Values estimated by a neural network for materials that may not exist (not simulated directly):

NiGe(001) [Pnma] on top of SrO(100) [Fm-3m] / ML-r²SCAN+rVV10 with HSE06 band edges (remark: this method failed a lab check) / electron Schottky barrier 1.6 eV